compound, symmetry, case, theory, remark, result
CaMgSbF, P4/nmm, temperature: 300 K, ML-DFT (r2SCAN), -, isotopically pure lattice thermal conductivity 2.44 W/(m K)
"glassy SiBaOxNy (Si:Ba = 83:17, O:N = 43:57)", -, -, ML-r²SCAN+rVV10, a learned potential made the glass, formation energy -1.91 eV/atom
La, Im-3m, dilute Ag solute, ML-DFT (r2SCAN), -, heat of solution from its element -0.06 eV
LaY₃O₆, C2, temperature: 300 K, ML-DFT (r2SCAN), -, isotopically pure lattice thermal conductivity 7.9 W/(m K)
PdCoO₂ on an O-terminated diamond(110) substrate, -, -, ML-r²SCAN with HSE06 band edges, this method failed a lab check, electron barrier 3.41 eV
glassy Al₀.₄₂Hf₀.₂₉Ti₀.₂₉O₁.₇₉, -, -, ML-r²SCAN+rVV10, a learned potential made the glass, Young's modulus 145 GPa
monolayer arsenene on a Zn(0001) electrode, -, -, ML-r²SCAN+rVV10 with HSE06 band edges, this method failed a lab check, electron barrier 0.64 eV
LiPdNO₃, P2₁/c, "Li vacancy defect (Vac_Li), at the chemical potential limit most favorable to the defect", ML-r²SCAN with HSE06 band edges, further charges may be stable, formation energy with Fermi level in mid gap 0.31 eV
Nb2FeCoGe4, R3m, -, ML-DFT (r2SCAN), -, bulk modulus 148 GPa
Ba₅Sb₂Se₁₁, P2₁/c, "Ba self-interstitial (Baᵢ), at the chemical potential limit most favorable to the defect", ML-r²SCAN+rVV10 with HSE06 band edges, further charges may be stable, formation energy with Fermi level in mid gap 2.88 eV
Cr₅HgTe₂Se₆, C2/m, -, ML-rev-vdW-DF2, -, predicted band gap 0.00 eV
LiB₅H₃O₂N₄·2H₂O, P1, -, ML-hybrid DFT (HSE06), -, predicted band gap 6.08 eV
GeAl12H12, C2/c, -, ML-DFT (r2SCAN), -, electron effective mass 0.57 electron masses
vanadyl phosphate, Pnma, (011)-oriented surface, ML-RPBE, -, adsorption energy of C by RPBE 3.89 eV
"glassy SiAlOxNy (Si:Al = 92:8, O:N = 72:28)", -, -, ML-r²SCAN+rVV10, a learned potential made the glass, formation energy -2.35 eV/atom
amorphous Ni71Ca20P9 oxide, -, -, ML-r²SCAN+rVV10, a learned potential made the glass, density 4.53 g/cm³